Estimates from a network trained on simulations for real and hypothetical materials:

compound  space group  method  bare plasma frequency ωpl [eV]
HfPt4  C2/m  ML-r²SCAN  3.64